# Learned estimates of DFT results for real and hypothetical materials (not simulated directly)

Calculations on NaF(001) with a Cu(111) overlayer with ML-r2SCAN+rVV10 with HSE06 band edges yield an electron barrier of 4.31 eV.
With ML-r2SCAN+rVV10 with HSE06 band edges, we obtain for Hf-terminated SrHfO3(010) with a Rh(001) overlayer an electron barrier of 2.93 eV.
Calculations on Al(001) on Sr2TiO4(001) (K2NiF4 structure) with ML-r2SCAN+rVV10 with HSE06 band edges yield an electron barrier of -0.16 eV.
Calculations on Pt(001) on YAlO3(010) (orthorhombic perovskite structure) with ML-r2SCAN+rVV10 with HSE06 band edges yield an electron barrier of 4.59 eV.
Calculations on Zr-terminated SrZrO3(101) with a Cu(001) overlayer with ML-r2SCAN+rVV10 with HSE06 band edges yield an electron barrier of 1.90 eV.
With ML-r2SCAN+rVV10 with HSE06 band edges, we obtain for Ta2O5(111) with a La(001) overlayer an electron barrier of 0.50 eV.
With ML-r2SCAN+rVV10 with HSE06 band edges, we obtain for La2SiO5(100) with a Cu3Au(111) overlayer an electron barrier of 3.01 eV.
With ML-r2SCAN+rVV10 with HSE06 band edges, we obtain for Pd(111) on Ta2O5(111) (B-type pentoxide structure) an electron barrier of 1.67 eV.
With ML-r2SCAN+rVV10 with HSE06 band edges, we obtain for corundum-type In2O3(11−20) with an Ir(001) overlayer an electron barrier of -0.24 eV.
Calculations on ScPO4(100) with a V(110) overlayer with ML-r2SCAN+rVV10 with HSE06 band edges yield an electron barrier of 1.91 eV.
Calculations on LaInO3(001) with a Pb(001) overlayer with ML-r2SCAN+rVV10 with HSE06 band edges yield an electron barrier of 1.46 eV.
With ML-r2SCAN+rVV10 with HSE06 band edges, we obtain for Ni(001) on PbF2(111) (fluorite structure) an electron barrier of 2.37 eV.
With ML-r2SCAN+rVV10 with HSE06 band edges, we obtain for La2SiO5(−101) with an In(101) overlayer an electron barrier of 2.45 eV.
With ML-r2SCAN+rVV10 with HSE06 band edges, we obtain for Ir(001) on CaF2(111) (fluorite structure) an electron barrier of 4.60 eV.
With ML-r2SCAN+rVV10 with HSE06 band edges, we obtain for NaTaO3(001) with a Pt(001) overlayer an electron barrier of 0.96 eV.
With ML-r2SCAN+rVV10 with HSE06 band edges, we obtain for KMgF3(110) with a Cu(001) overlayer an electron barrier of 3.31 eV.
Calculations on Ag(001) on CaWO4(001) (scheelite structure) with ML-r2SCAN+rVV10 with HSE06 band edges yield an electron barrier of 0.98 eV.
Calculations on Ca-terminated CaTiO3(010) with a Ru(0001) overlayer with ML-r2SCAN+rVV10 with HSE06 band edges yield an electron barrier of 1.05 eV.
With ML-r2SCAN+rVV10 with HSE06 band edges, we obtain for Ti-terminated PbTiO3(100) with a CuPd(110) overlayer an electron barrier of 1.11 eV.
Calculations on Y(0001) on NaF(001) (rock salt structure) with ML-r2SCAN+rVV10 with HSE06 band edges yield an electron barrier of 1.59 eV.
Calculations on CuPd(110) on Sc2Si2O7(110) (thortveitite structure) with ML-r2SCAN+rVV10 with HSE06 band edges yield an electron barrier of 2.27 eV.
With ML-r2SCAN+rVV10 with HSE06 band edges, we obtain for La(111) on ZrO2(−111) (baddeleyite structure) an electron barrier of 0.84 eV.
With ML-r2SCAN+rVV10 with HSE06 band edges, we obtain for LiGaO2(010) with a Hf(0001) overlayer an electron barrier of 0.73 eV.
Calculations on V(110) on ScN(001) (rock salt structure) with ML-r2SCAN+rVV10 with HSE06 band edges yield an electron barrier of -0.48 eV.